Pb₀.₅Ba₀.₅TiO₃/BiLuO₃ heterojunction, pseudomorphic on LaYO₃(001); an ML model of a dielectric-dependent hybrid with spin–orbit coupling (remark: this method failed a lab check); valence band step from BiLuO₃ to Ba₀.₅Pb₀.₅TiO₃: -0.10 eV